Within ML-HSE, MnZn5Sb4S6F12 (I-43m, no. 217) is found to have a reflectance below the gap of 0.12.

Within ML-r²SCAN, Cs2PbP4O12 (I-4) is found to have a reflectance below the gap of 0.056.

Within ML-r2SCAN and r2SCAN+rVV10, Mg2Al2Te5 (P-3m1, no. 164) is found to have a reflectance below the gap of 0.21.

Within ML-r2SCAN and HSE06, AgSnGaF6 (C2/c, no. 15) is found to have a reflectance below the gap of 0.054.

Ge7SiF32 (I-43m) was studied in ML-HSE, where its reflectance below the gap equals 0.025.

Within ML-HSE, SrCaGeS4 (P21/m) is found to have a reflectance below the gap of 0.13.

Within ML-HSE, Na6LiZnAuF12 (P1, no. 1) is found to have a reflectance below the gap of 0.034.

Within ML-r2SCAN+U and HSE06, La3Mn3NbP2O18 (C2/c, no. 15) is found to have a reflectance below the gap of 0.11.

Within ML-HSE, Lu3CdGa2Si3O14 (P-1, no. 2) is found to have a reflectance below the gap of 0.09.

AlVF6 (R-3, no. 148) was studied in ML-HSE, where its reflectance below the gap equals 0.036.

W(BF4)2 (C2/c) was studied in ML-HSE, where its reflectance below the gap equals 0.034.

Within ML-HSE, Al5In5As6Se6 (P1, no. 1) is found to have a reflectance below the gap of 0.22.